Estimates, from a fitted model

For each compound: ML-estimated dielectric constant; ML-estimated enthalpy of formation [eV/atom]; ML-estimated bulk modulus [GPa]; ML-estimated bandgap [eV]; ML-estimated melting point [K]
LiGeEuO₄: 11.1 -2.67 101 3.58 1596
NdZrTaO₆: 31.9 -3.58 153 4.27 2364
Cs3BN2: 10.8 -0.54 21.9 2.56 821
Ca₂B₅S₉Br: 9.8 -1.01 41.6 3.26 1090
Li₄CdI₆: 8.6 -1.24 15.9 4.28 701
AgCo(SeO₄)₂: 8.0 -0.82 51 2.27 829
SmTiFe3Pb2O10: 58 -2.19 125 2.15 1484
Ag0.66Na0.34InMoWO8: 12.7 -1.89 85 2.95 1196